Estimated by a model fitted to DFT

compound; symmetry; system; theory; remark; result
HfZrO4; Pc; nearest-neighbour configuration of the Hf vacancy and Li substituting for Hf, an ordered alloy; ML-estimated HSE06; -; defect-pair binding energy for Li_Hf(-3) + v_Hf(-4) → Li_Hf–v_Hf(-7) -1.26 eV
2H-MoS2; -; C replacing a S atom paired with Ge at a Mo site; surrogate HSE06; shallow levels aren't counted; ε(-1/-2) referenced to the valence band edge 0.92 eV
MgO; Fm-3m; tellurium hopping via vacancies, rock-salt, on O's site, paired with a vacancy of O, charge +2; surrogate r2SCAN; -; hopping barrier for long-range diffusion 3.39 eV
monoclinic ZrO2; P21/c; vanadium interstitial neighboring a Nb atom occupying a Zr lattice site; estimated hybrid DFT (HSE06); shallow levels aren't counted; (+/0) CTL above the VBM 3.92 eV
beta-Si3N4; -; Al on Si's site next to Te on N's site; ML-estimated HSE06; -; binding energy (positive if they attract) (Fermi level at mid-gap) 0.84 eV
silicon; -; interstitial Fe next to interstitial H; surrogate HSE06; -; energy gain upon Fe_i(0) + H_i(+1) → Fe_i–H_i(+1) 0.71 eV
rhombohedral perovskite LaAlO3; -; Hf_Al substitutional defect and the Ga_Al substitutional defect side by side; surrogate HSE06; -; fixed-charge binding energy for Ga_Al(0) + Hf_Al(+1) → Ga_Al–Hf_Al(+1) 0.08 eV
ceria (CeO2); -; N at an O site next to substitutional W on the Ce sublattice; estimated HSE06; shallow levels aren't counted; +5/+1 thermodynamic level (from VBM) 1.37 eV
α-Al2O3; -; vacant Al site adjacent to the Ag_Al substitutional defect; ML-predicted HSE06; shallow levels aren't counted; ε(0/-1) above the valence band maximum 1.54 eV
ZrSiO4; I41/amd; Ga on Zr's site next to Ti on Si's site; ML-estimated HSE06; -; binding energy (positive if they attract) (between neutral defects) 0.45 eV
zinc-blende GaSb; F-43m; Ag on Ga's site next to interstitial Na; ML-HSE06; shallow levels aren't counted; ε(0/-1) − E_V 0.06 eV
SiC; P63mc; Ti atom at an interstitial site, q = +1, 4H; ML-estimated r2SCAN; -; energy barrier for diffusion (excluding formation) 2.92 eV